Properties predicted by machine learning for real and hypothetical materials:

| crystal | space group | system | functional | remark | result |
|---|---|---|---|---|---|
| tetragonal ZrO2 | - | N substitutional on O, at the allowed chemical potentials that minimize its formation energy | ML-r²SCAN with HSE06 band edges | further charges may be stable | formation energy with the Fermi level at midgap 1.41 eV |
| Bi2Mg2Ba | I4/mmm | interstitial H atom | an ML model of the study of a defect (r²SCAN+rVV10, against HSE06's band edges) | further charges may be stable | formation energy of the defect with the Fermi level at mid-gap, under growth conditions that favour it 1.17 eV |
| As2Te3 | P21/c | interstitial H atom | an ML model of the study of a defect (r²SCAN+rVV10, against HSE06's band edges) | further charges may be stable | formation energy of the defect with the Fermi level at mid-gap, under growth conditions that favour it 1.45 eV |
| Lu4C3 | I-43d | La substitutional on Lu, at the allowed chemical potentials that minimize its formation energy | ML-r²SCAN with HSE06 band edges | further charges may be stable | formation energy with the Fermi level at midgap 0.73 eV |
| Al2Ca2O5 | Fmmm | interstitial H atom, at the allowed chemical potentials that minimize its formation energy | ML-r²SCAN with HSE06 band edges | further charges may be stable | formation energy with the Fermi level at midgap 1.38 eV |
| Cu3Sc3Sb4 | I-43d | As substitutional on Sb, at the allowed chemical potentials that minimize its formation energy | ML-r²SCAN with HSE06 band edges | further charges may be stable | formation energy with the Fermi level at midgap 0.19 eV |
| InSb | F-43m | interstitial H atom | an ML model of the study of a defect (r²SCAN, against HSE06's band edges) | further charges may be stable | formation energy of the defect with the Fermi level at mid-gap, under growth conditions that favour it 1.61 eV |
| Zr3GeO8 | I-42m | I substitutional on O, at the allowed chemical potentials that minimize its formation energy | ML-r²SCAN with HSE06 band edges | further charges may be stable | formation energy with the Fermi level at midgap 3.99 eV |
| GaN | P63mc | Si substitutional on Ga | an ML model of the study of a defect (r²SCAN, against HSE06's band edges) | further charges may be stable | formation energy of the defect with the Fermi level at mid-gap, under growth conditions that favour it -0.62 eV |
| Y3InO6 | R-3 | interstitial Na | an ML model of the study of a defect (r²SCAN, against HSE06's band edges, with one trapped carrier's self-interaction removed) | further charges may be stable | formation energy of the defect with the Fermi level at mid-gap, under growth conditions that favour it 1.18 eV |
| Bi6ZnO7(PO4)2 | C2 | Al on Zn's site, in the growth that favours it most | ML-r²SCAN with HSE06 band edges | further charges may be stable | formation energy with the Fermi level at midgap -0.50 eV |
| As3PTe6 | P21/m | vacant As site, at the allowed chemical potentials that minimize its formation energy | ML-r²SCAN+rVV10 with HSE06 band edges | further charges may be stable | formation energy with the Fermi level at midgap 0.19 eV |
| SbN | F-43m | O substitutional on Sb | an ML model of the study of a defect (r²SCAN, against HSE06's band edges, with one trapped carrier's self-interaction removed) | further charges may be stable | formation energy of the defect with the Fermi level at mid-gap, under growth conditions that favour it 2.45 eV |
| In2CuAgS4 | Pc | Mg substitutional on In, at the allowed chemical potentials that minimize its formation energy | ML-r²SCAN with HSE06 band edges | further charges may be stable | formation energy with the Fermi level at midgap 0.39 eV |
| Na5In4Bi3Se13 | P4/mmm | Se on In's site, in the growth that favours it most | ML-r²SCAN+rVV10 with HSE06 band edges | further charges may be stable | formation energy with the Fermi level at midgap 1.02 eV |
| TiGeO4 | I41/a | Ge vacancy, in the growth that favours it most | ML-r²SCAN with HSE06 band edges | further charges may be stable | formation energy with the Fermi level at midgap 4.37 eV |
| Y4Hf3O12 | P-1 | Mg on Y's site, in the growth that favours it most | ML-r²SCAN with HSE06 band edges | further charges may be stable | formation energy with the Fermi level at midgap 0.22 eV |
| In2P2TeO9 | P-1 | In vacancy, in the growth that favours it most | ML-r²SCAN with HSE06 band edges | further charges may be stable | formation energy with the Fermi level at midgap 1.73 eV |
| In2Pb3Cl8 | C2/m | Cl self-interstitial, at the allowed chemical potentials that minimize its formation energy | ML-r²SCAN+rVV10 with HSE06 band edges | further charges may be stable | formation energy with the Fermi level at midgap 0.32 eV |
| W3Ta5La4CsO28 | P1 | antisite Ta on the La sublattice, at the allowed chemical potentials that minimize its formation energy | ML-r²SCAN with HSE06 band edges | further charges may be stable | formation energy with the Fermi level at midgap -0.45 eV |
| ordered Hf0.5Zr0.5O2 | P-1 | Os substitutional on O, at the allowed chemical potentials that minimize its formation energy | ML-r²SCAN with HSE06 band edges | further charges may be stable | formation energy with the Fermi level at midgap 3.68 eV |
| YCd2AgS4 | P2/m | vacant Y site, at the allowed chemical potentials that minimize its formation energy | ML-r²SCAN+rVV10 with HSE06 band edges | further charges may be stable | formation energy with the Fermi level at midgap 0.47 eV |
| Ba2CaO3 | P-3m1 | interstitial B | an ML model of the study of a defect (r²SCAN, against HSE06's band edges) | further charges may be stable | formation energy of the defect with the Fermi level at mid-gap, under growth conditions that favour it -1.60 eV |
| AlZnPSe | R3m | Ni substitutional on Zn, at the allowed chemical potentials that minimize its formation energy | ML-r²SCAN with HSE06 band edges | further charges may be stable | formation energy with the Fermi level at midgap 1.11 eV |
| Si | Cmcm | Ga on a lattice site, at the allowed chemical potentials that minimize its formation energy | ML-r²SCAN with HSE06 band edges | further charges may be stable | formation energy with the Fermi level at midgap 0.35 eV |
| Ag2ZnIn2S5 | Cm | F on S's site | an ML model of the study of a defect (r²SCAN, against HSE06's band edges) | further charges may be stable | formation energy of the defect with the Fermi level at mid-gap, under growth conditions that favour it 0.89 eV |
| ordered La3Al0.75Ga0.25N4 | P4mm | Nb substitutional on Ga, at the allowed chemical potentials that minimize its formation energy | ML-r²SCAN with HSE06 band edges | further charges may be stable | formation energy with the Fermi level at midgap -0.53 eV |
| Ge3P4 | P-43m | antisite P on the Ge sublattice, at the allowed chemical potentials that minimize its formation energy | ML-r²SCAN with HSE06 band edges | further charges may be stable | formation energy with the Fermi level at midgap 0.52 eV |
| CuSr2O2Br | P-1 | vacant Cu site, at the allowed chemical potentials that minimize its formation energy | ML-r²SCAN with HSE06 band edges | further charges may be stable | formation energy with the Fermi level at midgap 1.19 eV |
| NbLiO3 | R3c | Ti substitutional on Li, at the allowed chemical potentials that minimize its formation energy | ML-r²SCAN with HSE06 band edges | further charges may be stable | formation energy with the Fermi level at midgap -2.70 eV |
| CaAl2O7Ga2 | R-3c | vacant O site, at the allowed chemical potentials that minimize its formation energy | ML-r²SCAN with HSE06 band edges | further charges may be stable | formation energy with the Fermi level at midgap 1.22 eV |
| MgCa2O3 | P-3m1 | vanadium substitutional on Mg | an ML model of the study of a defect (r²SCAN, against HSE06's band edges, with one trapped carrier's self-interaction removed) | further charges may be stable | formation energy of the defect with the Fermi level at mid-gap, under growth conditions that favour it 0.03 eV |